Rough figures, taken from calculations and perturbed at random

approximate HSE06 gives the nearest-neighbour pair of Hf on the Si sublattice and the Cu interstitial in α-quartz SiO2 a E(+2/+1) − E_VBM of 1.54 eV.
approximate HSE06 gives a complex of the Zr_Hf substitutional defect and W occupying one Hf site at nearest-neighbour separation in monoclinic HfO2 a 0/-1 thermodynamic level (from VBM) of 5.26 eV.
approximate HSE06 predicts that the first-neighbour pair formed by the F-on-O substitution and one Hf atom in place of a host Ge atom in α-quartz GeO2 (P3121) (remark: F_O–Hf_Ge(-1) has rearranged away from the named sites) has a +1/-1 level, VBM-referenced of 5.09 eV.
approximate HSE06 predicts that the 1NN complex of substitutional Be on the Ga site with substitutional B on the Ga site in wurtzite GaN has a thermodynamic charge transition level (0/-1) from the valence band of 1.03 eV.
approximate HSE06 gives carbon on the silicon site next to carbon at a silicon site in beta-Si3N4 (P63/m) (remark: C_Si–C_Si(-4) may not be converged) a -2/-4 level relative to the VBM of 5.03 eV.
approximate HSE06 predicts that N substituting for C in the first coordination shell of F occupying one C site in 4H-SiC has an energy of the +2/0 transition above the valence band top of 2.41 eV.
approximate HSE06 gives Y at a site normally held by Hf with the C_O substitutional defect as its nearest neighbour in Hf0.5Zr0.5O2 in hafnia's polar orthorhombic form, with Hf and Zr in alternate (001) planes (remark: the host may rearrange around C_O–Y_Hf(+5); C_O–Y_Hf(+5) may not be converged; the host may rearrange around C_O–Y_Hf(+3)) a transition level above valence band (+5/+3) of 2.71 eV.
approximate HSE06 gives a complex of Zn substituting for Ga and a missing Ga atom in zinc-blende GaAs (remark: the host may rearrange around Zn_Ga–v_Ga(-1); Zn_Ga–v_Ga can rearrange into a lower defect) a transition level for -1/-2 relative to the VBM of 0.66 eV.
approximate HSE06 gives the V_C defect directly beside As at a site normally held by C in C (Fd-3m) a transition level above valence band (+1/0) of 0.26 eV.
approximate HSE06 gives a nearest-neighbor pair of a N vacancy and a S_N substitution in cubic BN (remark: S_N–v_N can rearrange into a lower defect) a ε(+2/+1) − E_V of 3.72 eV.
approximate HSE06 gives a Hf_Zr substitution paired with an O interstitial in monoclinic ZrO2 (P21/c) a 0/-2 charge-state transition energy above the VBM of 2.88 eV.
approximate HSE06 predicts that substitutional N on the O site immediately neighbouring N substituting for O in rock-salt MgO (remark: N_O–N_O(+4) may not be converged) has a thermodynamic +4/+3 level above the valence band of 0.15 eV.
approximate HSE06 gives a V_O vacancy next to a H_i interstitial in cuprite Cu2O (remark: the atom fills the vacancy) an energy of the +1/-1 transition above the valence band top of 1.43 eV.
approximate HSE06 predicts that the Sn_Si-Cl_i pair in silicon (remark: Sn_Si–Cl_i(+1) is lower with its parts further apart) has a +1/0 charge-state transition energy above the VBM of 0.85 eV.
approximate HSE06 gives a vacancy on the lanthanum site in rhombohedral LaAlO3 (R-3c) a transition level above valence band (-1/-2) of 0.59 eV.
approximate HSE06 gives substitutional Si on the La site in the first coordination shell of substitutional N on the O site in hexagonal La2O3 (P-3m1) a transition level for 0/-2 relative to the VBM of 5.12 eV.
approximate HSE06 predicts that O at a site normally held by P directly beside a vacancy left by a missing P atom in zinc-blende GaP (remark: O_P–v_P(-1) can rearrange into a lower defect; the host may rearrange around O_P–v_P(-1); O_P–v_P(-2) can rearrange into a lower defect; O_P–v_P can rearrange into a lower defect) has a ε(-1/-2) above the valence band maximum of 1.61 eV.
approximate HSE06 predicts that F on the O site in theta-Al2O3 (C2/m) has a transition level above valence band (+1/-1) of 5.82 eV.
approximate HSE06 gives Fe on Ti's site in tetragonal SrTiO3 (I4/mcm) (remark: sensitive to the host's soft mode; the perfect host can distort, which the reference lacks) a +1/-1 charge-state transition energy above the VBM of 0.56 eV.
approximate HSE06 gives S on O's site next to Ti on Ga's site in β-Ga2O3 a transition level above valence band (+3/+1) of 1.21 eV.
approximate HSE06 gives a Nb atom occupying a Ti site beside Al replacing a Ti atom in rutile (TiO2) (remark: sensitive to the host's soft mode) a ε(+1/0) − E_V of 0.44 eV.
approximate HSE06 gives a complex of C substituting for N and Sc on the Al site in wurtzite AlN a transition level above valence band (+3/0) of 0.43 eV.
approximate HSE06 gives As on B's site next to Si on B's site in cubic BAs (F-43m) a ε(0/-1) above the valence band maximum of 1.58 eV.
approximate HSE06 gives the 1NN complex of a vacancy left by a missing In atom with one Cd atom in place of a host In atom in ZB InP (remark: Cd_In–v_In(0) can rearrange into a lower defect; the host may rearrange around Cd_In–v_In(0); Cd_In–v_In can rearrange into a lower defect) a ε(0/-3) referenced to the valence band edge of 1.13 eV.